At the ML-r²SCAN level, the (01-2) surface of C8H14O8 (P-1) shows a specific surface energy of 0.18 J/m2.
According to ML-r2SCAN+rVV10, a RuSbAs(0 1 0) slab (P2₁/c, No. 14) has a specific surface energy of 1.54 J/m2.